Calculated results with some random noise added

Q: What does approximate HSE06 give for a single W vacancy next to the Re-on-W substitution in bulk 2H-WSe2?
A: The depth of the -1/-2 level below the CBM is 0.51 eV.

Q: What does approximate HSE06 give for O on the N sublattice and a single B atom replacing Si on neighbouring sites in sinoite (Si2N2O)?
A: The CBM-referenced depth of ε(+1/0) is 6.29 eV.

Q: What does approximate HSE06 give for Ti on In's site next to interstitial O in bixbyite In2O3 (space group Ia-3)?
A: The ε(+2/+1) measured down from the conduction band edge is 2.23 eV.

Task: estimate the approximate HSE06 result for F at a site normally held by S in the first coordination shell of a vacancy on the S sublattice in 2H-MoS2 (space group P63/mmc) (remark: at or just beyond a band edge in HSE06).
Answer: distance of the -1/-2 level below the conduction band 0.72 eV

Task: estimate the approximate HSE06 result for strontium on the hafnium site beside lanthanum in place of one hafnium atom in monoclinic HfO2 (space group P21/c) (remark: the host may rearrange around La_Hf–Sr_Hf(-1)).
Answer: distance of the -1/-3 level below the conduction band 4.7 eV

Task: estimate the approximate HSE06 result for a Ge_La substitution paired with Hf in place of one La atom in hexagonal La2O3 (remark: the host may rearrange around Ge_La–Hf_La(0); the host may rearrange around Ge_La–Hf_La(-2)).
Answer: charge transition level (0/-2) below the conduction band minimum 1.4 eV

Q: What does approximate HSE06 give for Al on Si's site next to Ga on Si's site in α-quartz SiO2?
A: The transition level below conduction band (0/-1) is 6.5 eV.

Q: What does approximate HSE06 give for nitrogen on the oxygen site paired with silicon at an aluminum site in rhombohedral LaAlO3 (space group R-3c)?
A: The depth of the +1/0 level below the CBM is 3.52 eV.

Q: What does approximate HSE06 give for a complex of C substituting for N and Sc on the Al site in 2H-AlN?
A: The CBM-referenced depth of ε(0/-1) is 3.47 eV.

Q: What does approximate HSE06 give for O occupying one C site directly beside O at a site normally held by C in C (space group Fd-3m)?
A: The charge transition level (0/-1) below the conduction band minimum is 1.28 eV.

Q: What does approximate HSE06 give for a W_Hf substitution in Hf0.5Zr0.5O2 in hafnia's polar orthorhombic form, with Hf and Zr in alternate (001) planes (remark: some electrons of W_Hf(-4) may be the host's own; some electrons of W_Hf(-6) may be the host's own; W_Hf(-6) may not be converged; the host may rearrange around W_Hf(-6))?
A: The depth of the -4/-6 level below the CBM is 0.31 eV.

Task: estimate the approximate HSE06 result for the Zn vacancy in the first coordination shell of one In atom in place of a host Zn atom in zinc-blende ZnSe (remark: the host may rearrange around In_Zn–v_Zn(+1)).
Answer: transition level below conduction band (+1/0) 1.99 eV

Task: estimate the approximate HSE06 result for a chromium atom at an interstitial site beside indium on the silicon site in diamond cubic Si (space group Fd-3m).
Answer: charge transition level (+1/0) below the conduction band minimum 0.63 eV